ML-r²SCAN+D3 gives amorphous Sb19Ge24S57 (remark: a learned potential made the glass) an energy of formation (E_form) of -0.2 eV/atom.